Output of a DFT surrogate for possibly hypothetical materials (not simulated directly).

When MoCu2PdN [P4/mmm] is calculated with ML-DFT-r2SCAN, the reflectance at 650 nm is 56.5 %.
When orthorhombic Nb3InB4S2 [Pmmm, no. 47] is calculated with ML-DFT-r2SCAN, the reflectance at 650 nm is 46.8 %.